ZnB2O4 (I-4), H_{i} | ML-DFT-HSE06 (remark: further charges may be stable) | trap level E_t − E_v (1+/0): 4.96 eV